ML estimates for known or invented materials (not first-principles results):

Ag₃MnSc₃Se₈ in No. 166 | ML-r2SCAN meta-GGA | volume scaling exponent of the magnetic moment 0.3
FeGaHf₂Pt₂ in No. 166 | ML-r2SCAN meta-GGA | volume scaling exponent of the magnetic moment 1.4
CoPt2Sn4 in R-3m | ML-r2SCAN meta-GGA | volume scaling exponent of the magnetic moment 1.8
AgLa₂Ni₂ in No. 65 | ML-r2SCAN+rVV10 | volume scaling exponent of the magnetic moment 3.2
MgPtCu4 in F-43m | ML-r2SCAN meta-GGA | volume scaling exponent of the magnetic moment 2.2
ErMnCa4 in Pbam | ML-r2SCAN meta-GGA (remark: 4f moments left out) | volume scaling exponent of the magnetic moment 0.3
AuCuNi₆ in No. 187 | ML-r2SCAN meta-GGA | volume scaling exponent of the magnetic moment 1.1
NbMnFeMo in F-43m | ML-r2SCAN meta-GGA | volume scaling exponent of the magnetic moment 2.1